La3Co2Si2N3 (I4/mmm) by ML-r²SCAN → 66 component of the elastic stiffness tensor in Voigt notation 100.8 GPa
TaV14W intermetallic (Cmmm) by ML-r²SCAN → 66 component of the elastic stiffness tensor in Voigt notation 44.2 GPa
La4Ir3Pd intermetallic (P4/mmm) by ML-r²SCAN → 66 component of the elastic stiffness tensor in Voigt notation 17.3 GPa
NiRu5Al6 intermetallic (Immm) by ML-r²SCAN → 66 component of the elastic stiffness tensor in Voigt notation 129.7 GPa
Cu2GeS3 (P-1) by ML-r2SCAN+rVV10 → 66 component of the elastic stiffness tensor in Voigt notation 32.6 GPa
sodium niobium bromide NaNb12Br25 (P-1) by ML-r2SCAN+rVV10 → 66 component of the elastic stiffness tensor in Voigt notation 14.3 GPa
ScZrRh4In2 intermetallic (P4/mmm) by ML-r²SCAN → 66 component of the elastic stiffness tensor in Voigt notation 34.2 GPa
Sr8Co3C8 (C2/m) by ML-r²SCAN → 66 component of the elastic stiffness tensor in Voigt notation 13.3 GPa